NdGd₂In₃As₆ in I4̄2d / ML-r²SCAN / hole mass: 0.35 m_e
Ti₃Ga₂Sn in Cmmm / ML-r²SCAN / energy of formation: -0.45 eV/atom
Na(110) on a zircon-structured YVO₄(100) substrate / ML-r2SCAN+rVV10 with HSE06 band edges / electron barrier: 0.09 eV
a-Ge₉Sb₁₄Te₇Se₇₀ (at.%) / an ML model of a learned potential / density: 4.64 g/cm³
FeB4 on GaP(001) / ML-r2SCAN with HSE06 band edges (remark: this method failed a lab check) / electron barrier: 1.15 eV
Nb₃V₃Pt₂ in P1, (011) slab / ML-r²SCAN / surface energy: 2.54 J/m2
Mg₂SnGeP₄ in I4̄, hafnium substituting for phosphorus / ML-HSE06 (remark: further charges may be stable) / transition level above valence band (0/-1): 1.55 eV
weberite-type Sm₃TaO₇ in Cmcm / ML-r²SCAN / electronic permittivity: 4.39
a-Y₀.₈₈Ta₀.₁Ti₀.₀₂O₁.₀₉N₀.₃₄ / an ML model of a learned potential / density: 5.24 g/cm³
AcCr₂Ga₃ in P6/mmm / ML-r²SCAN / shear modulus: 52 GPa
SrCaY₉ZnSi₂Pt₃ in P4mm / ML-r²SCAN / plasma frequency: 2.20 eV
ScAg₂Zn₂Sn₂ in R3̄m / ML-r²SCAN / plasma frequency: 4.46 eV
K2Na3F5 in Ibam / ML-r²SCAN / mean electron mass: 0.58 m_e
Ca₂Mg₂GeSi in P4mm, aluminum substituting for germanium / ML-r2SCAN with HSE06 band edges (remark: further charges may be stable) / transition level above valence band (0/-1): 0.04 eV
NaCrTe₂ in P3̄m1 / ML-r²SCAN / electronic permittivity by r2SCAN: 10.2
PtPb4 on GaAs(001) / ML-r²SCAN / interface energy: 0.66 J/m²